At the ML-DFT (r2SCAN) level, AlMg3La6(0 0 1) (P21/m) shows an E_vac − E_F of 2.95 eV.

According to ML-HSE06 with spin–orbit coupling, the interface of In0.125Ga0.875As with In0.3125Ga0.6875As grown on GaAs(001) (remark: this method failed a lab check) has a ΔE_c (second layer relative to the first layer) of -0.15 eV.

According to ML-r2SCAN+rVV10, glassy Ta0.79Si0.18Mg0.03Ox (remark: a learned potential made the glass) has a Young's modulus E of 86 GPa.

According to ML-DFT (r2SCAN), the interface between crystalline OsCu and amorphous SiO2 (remark: a learned potential made the glass) has a work of separation W_sep without relaxation of 0.62 J/m2.

At the ML-r2SCAN+rVV10 level, Cs3Tl2NaBr6 (P3m1) shows an estimated E_gap of 3.73 eV.

According to ML-DFT (r2SCAN), Cr2SiNiGe5 (P3m1) has a bulk elastic modulus of 99 GPa.

According to ML-hybrid DFT (HSE06), Bi2Cu3Cs5SeS6 (P1) has an estimated E_gap of 2.12 eV.

At the ML-hybrid DFT (HSE06) level, MnCo2Na2O6 (C2/m) shows an estimated E_gap of 3.57 eV.